Machine-learning estimates for materials that may not exist (not first-principles results):

ML-HSE06 + spin-orbit coupling run on AlP–AlAs1−xSbx (x = 0.625) heterointerface, coherently strained to (110)-oriented Hg0.3125Cd0.6875Se (remark: this method failed a lab check) finished: hole barrier from the first layer into the second = -0.58 eV
ML-r2SCAN+rVV10 run on monoclinic TcRb2I4Br2 [C2/m] finished: mean electron mass = 3.3 m_e
ML-DFT (r2SCAN) run on monoclinic NaHgSe (sodium mercury selenide) [C2/m], (001) facet finished: surface energy = 0.20 J/m2
ML-DFT (r2SCAN) run on amorphous SiO2/HfO2 with an oxide layer of Pb (remark: a learned potential made the glass; this method failed a lab check; the HfO2 is largely crystalline) finished: threshold shift = -0.914 V